# A fitted model's guesses for real and hypothetical materials (not first-principles results)

[ML-r²SCAN] Mo2OS3 (#160) (remark: without LO-TO splitting): highest zone-center phonon = 577 cm-1
[ML-r²SCAN with HSE06 band edges] SnCdF6 (#148), Al(Sn) (remark: further charges may be stable): transition level above valence band (0/-1) = 2.9 eV
[ML-r²SCAN+rVV10 with HSE06 band edges] cubic Fe(110)/monoclinic Ta2O5(100) (remark: this method failed a lab check): electron barrier = 0.8 eV
[ML-r²SCAN+rVV10] melt-quenched amorphous Si–Sb–Te–Se (54 at.% Si, 14 at.% Sb, 18 at.% Te and 14 at.% Se) (remark: a learned potential made the glass): Young's modulus = 42 GPa